# Values estimated by a neural network for real and hypothetical materials

crystal & space group & case & theory & result \\
\hline
Br6 Mn1 Rb4 & R$\bar{3}$c & - & ML-r2SCAN+U+rVV10 and HSE06 & optical refractive index 1.67 \\
Cd1 Fe2 S4 & P$\bar{3}$m1 & - & ML-r2SCAN & c-axis electron effective mass 9 m₀ \\
Al2 Ga3 La3 O14 Sn1 & P321 & absolute temperature 300 K & ML-r2SCAN & median phonon MFP for thermal transport 2.0 nm \\
MgPt7Sb2Sr2 & I4/mmm & - & ML-r2SCAN & stiffness matrix element C$_{66}$ 57 GPa \\
Al1 Cu2 Ga5 Ni1 Sr1 & P4/n & - & ML-r2SCAN & formation energy E$_f$ calculated with spin–orbit coupling (SOC) -0.3 eV/atom \\
Ca3 N9 Ti1 & Cc & - & ML-HSE06 & reflectivity below the band gap 0.17 \\
C$_{16}$H$_{20}$O$_2$ & P$\bar{1}$ & - & ML-r2SCAN+rVV10 & cohesive energy (E$_{coh}$) 4.8 eV/atom \\
ScAlPdAu & F-43m & - & ML-r2SCAN & net magnetic moment μ 0.00 μB per atom \\